Neural-network predictions for real and hypothetical materials (not simulated directly).

CaGaO(BO₃) (Ccc2, no. 37), Ge_B by ML-HSE06 (remark: further charges may be stable) => transition level below conduction band (+1/0) 1.91 eV
GaAl3N4 (Cm), Si on Ga's site by ML-HSE06 (remark: further charges may be stable) => transition level below conduction band (+1/0) 0.03 eV
CsNa₂LiH₄ (Cmcm, no. 63), Naᵢ by ML-HSE06 (remark: further charges may be stable) => transition level below conduction band (+1/0) 0.36 eV
Ca4V2O9 (P21), V on Ca's site by ML-r2SCAN with HSE06 band edges (remark: further charges may be stable) => transition level below conduction band (+1/0) 1.09 eV
C₉H₅N₃ (P2₁/c, no. 14), Si_N by ML-r2SCAN+rVV10 with HSE06 band edges (remark: further charges may be stable) => transition level below conduction band (+1/0) 2.34 eV
barium hexafluorotitanate (R3̄m, no. 166), O_F by ML-r2SCAN with HSE06 band edges (remark: further charges may be stable) => transition level below conduction band (+1/0) 4.91 eV
ordered AlSb₀.₅P₀.₅ (I4̄2d, no. 122), Sb_Al by ML-HSE06 (remark: further charges may be stable) => transition level below conduction band (+1/0) 0.61 eV
SnTe₃O₈ (Ia3̄, no. 206), Sb_Te by ML-DD-RSH-CAM (remark: further charges may be stable) => transition level below conduction band (+1/0) 3.79 eV
ordered Hf₀.₂₅Ti₀.₇₅O₂ (P1̄, no. 2), Hᵢ by ML-HSE06 (remark: further charges may be stable) => transition level below conduction band (+1/0) 0.65 eV
ScAsS3 (Pnma), F on S's site by ML-r2SCAN+rVV10 with HSE06 band edges (remark: further charges may be stable) => transition level below conduction band (+1/0) 0.06 eV
BeSiAsP (I212121), Al on Be's site by ML-r2SCAN with HSE06 band edges (remark: further charges may be stable) => transition level below conduction band (+1/0) 0.07 eV
BaMgB₁₄ (Imma, no. 74), Al_B by ML-r2SCAN with HSE06 band edges (remark: further charges may be stable) => transition level below conduction band (+1/0) 1.44 eV
Cu₆Zn₃Sn₃Se₄S₈ (Cm, no. 8), Sb_Sn by ML-r2SCAN with HSE06 band edges (remark: further charges may be stable) => transition level below conduction band (+1/0) 0.42 eV
Ca₇Cd₄As₄Te₅ (R3̄m, no. 166), V_As by ML-HSE06 (remark: further charges may be stable) => transition level below conduction band (+1/0) 0.38 eV
Cu₂HgSiTe₄ (I4̄2m, no. 121), B_Si by ML-HSE06 (remark: further charges may be stable) => transition level below conduction band (+1/0) 0.85 eV
silicon disulfide (P2₁/c, no. 14), Fe_S by ML-r2SCAN+rVV10 with HSE06 band edges (remark: further charges may be stable) => transition level below conduction band (+1/0) 2.87 eV
InSiTe₃ (P3̄1m, no. 162), F_Te by ML-r2SCAN+rVV10 with HSE06 band edges (remark: further charges may be stable) => transition level below conduction band (+1/0) 0.00 eV
RaLa2ZnS5 (I4/mcm), Li on Zn's site by ML-r2SCAN with HSE06 band edges (remark: further charges may be stable) => transition level below conduction band (+1/0) 2.18 eV
TiSnO₃ (P2₁/m, no. 11), Hᵢ by ML-HSE06 (remark: further charges may be stable) => transition level below conduction band (+1/0) 1.06 eV
Ag2In2SeS3 (C2), Sr on Ag's site by ML-HSE06 (remark: further charges may be stable) => transition level below conduction band (+1/0) 0.01 eV
germanium carbide (P3m1, no. 156), P_C by ML-r2SCAN with HSE06 band edges (remark: further charges may be stable) => transition level below conduction band (+1/0) 0.04 eV
YAlO2Se (Cmc21), Zr on Y's site by ML-HSE06 (remark: further charges may be stable) => transition level below conduction band (+1/0) 1.08 eV
Tl2HgSe2 (Pbam), interstitial Hg by ML-r2SCAN with HSE06 band edges (remark: further charges may be stable) => transition level below conduction band (+1/0) 0.13 eV
CdSnP2 (I-42d), interstitial P by ML-r2SCAN with HSE06 band edges (remark: further charges may be stable) => transition level below conduction band (+1/0) 0.33 eV